Machine-learning estimates, not calculations

We ran surrogate HSE06 on a Ga-on-B substitution paired with a vanadium interstitial in boron nitride (F-43m) and found that its association energy (Fermi level at the valence band maximum, > 0 is attractive) is 0.23 eV.

We ran estimated HSE06 on the Cu_Hf-P_Hf complex in HfZrO4 (Pc) (an ordered alloy) and found that its charge-conserving binding energy for Cu_Hf(-1) + P_Hf(+1) → Cu_Hf–P_Hf(0) is 0.92 eV.

When substitutional Sc on the Zn site and interstitial Be on neighbouring sites in wurtzite ZnO is calculated with ML-HSE06, the complex binding energy, Sc_Zn(+1) + Be_i(+2) + 2 e⁻ → Sc_Zn–Be_i(+1) is -0.53 eV.

We ran surrogate HSE06 on a Be_Al substitution paired with Si at a N site in wurtzite AlN and found that its complex binding energy with E_F at the conduction band's bottom is -0.17 eV.

When In at a site normally held by Hf and an empty O lattice site on neighbouring sites in ferroelectric orthorhombic HfO2 is calculated with ML-predicted HSE06, the binding energy in the neutral charge state is 4.03 eV.

When silicon at an oxygen site paired with a zirconium atom occupying a silicon site in alpha-quartz SiO2 (P3221) is calculated with estimated HSE06, the binding energy associated with Si_O(-2) + Zr_Si(0) → Si_O–Zr_Si(-2) is 1.08 eV.

When La on O's site next to Re on La's site in hexagonal La2O3 is calculated with ML-estimated HSE06, the binding energy of the -3 complex is 2.4 eV.

When substitutional P on the N site paired with Y on the Ga sublattice at nearest-neighbour distance in wurtzite GaN (P63mc) is calculated with estimated HSE06, the binding energy (positive if they attract) (Fermi level at the conduction band's bottom) is -0.44 eV.

We ran ML-predicted HSE06 on the O_S-Sr_Mo pair in molybdenite (MoS2) (P63/mmc) and found that its binding energy (positive if they attract) (Fermi level at mid-gap) is 0.93 eV.

We ran ML-HSE06 on interstitial H adjacent to the Li-on-Al substitution in α-Al2O3 (R-3c) and found that its binding energy (positive if they attract) (Li_Al(+1) + H_i(+1) → Li_Al–H_i(+2)) is 0.62 eV.

We ran ML-predicted HSE06 on Fe at an interstitial site in the first coordination shell of the Hf-on-Sn substitution in rutile SnO2 (P42/mnm) and found that its binding energy of the complex formed via Hf_Sn(0) + Fe_i(+1) → Hf_Sn–Fe_i(+1) is 0.2 eV.

When an interstitial Mn atom and the Te_Si substitutional defect on neighbouring sites in diamond cubic Si (Fd-3m) is calculated with surrogate HSE06, the energy released by the reaction Te_Si(+1) + Mn_i(0) → Te_Si–Mn_i(+1) is 0.92 eV.

We ran ML-HSE06 on one Lu atom in place of a host Ge atom in the first coordination shell of a single Be atom replacing Ge in quartz-type GeO2 and found that its complex binding energy, Be_Ge(-1) + Lu_Ge(-1) → Be_Ge–Lu_Ge(-2) is 0.29 eV.

When Ga on the O sublattice paired with Y substituting for Cu at nearest-neighbour distance in cuprite (Cu2O) is calculated with ML-estimated HSE06, the binding energy at E_F = the valence band's top is -0.6 eV.

We ran ML-HSE06 on the F_S-P_S pair in zinc-blende ZnS and found that its energy released by the reaction F_S(+1) + P_S(-1) → F_S–P_S(0) is 0.69 eV.

When the nearest-neighbour configuration of the O_i defect and O occupying one In site in bixbyite In2O3 is calculated with surrogate HSE06, the binding energy (positive if they attract) (O_In(-1) + O_i(0) → O_In–O_i(-1)) is 2.18 eV.

When Be on the C sublattice paired with O at an interstitial site at nearest-neighbour distance in 4H-SiC (P63mc) is calculated with ML-HSE06, the E_B (neutral) is 2.76 eV.

When a Ta_Zr substitution next to titanium in place of one silicon atom in zircon-type ZrSiO4 is calculated with surrogate HSE06, the neutral complex dissociation energy is 0.78 eV.

We ran ML-estimated HSE06 on one B atom in place of a host Zr atom adjacent to Mg on the Zr sublattice in m-ZrO2 and found that its binding energy of the 0 complex is 1.28 eV.

We ran surrogate HSE06 on the Zn-on-Si substitution paired with N substituting for O at nearest-neighbour distance in zircon-type HfSiO4 and found that its binding energy with pair and constituents neutral is 2.56 eV.

When a nickel atom at an interstitial site beside an arsenic vacancy in zinc-blende GaAs is calculated with surrogate HSE06, the E_B (neutral) is 1.24 eV.

We ran estimated HSE06 on substitutional antimony on the magnesium sublattice paired with tellurium at an oxygen site in MgO (Fm-3m) and found that its stabilization energy of the pair in Sb_Mg(+3) + Te_O(0) → Sb_Mg–Te_O(+3) is 0.69 eV.

When a nearest-neighbor pair of an oxygen atom at an interstitial site and a missing calcium atom in CaF2 (Fm-3m) is calculated with estimated HSE06, the neutral complex dissociation energy is 2.63 eV.

We ran surrogate HSE06 on Si at an In site beside F at a P site in zinc-blende InP (F-43m) and found that its binding energy when E_F lies at the conduction band's bottom is 0.87 eV.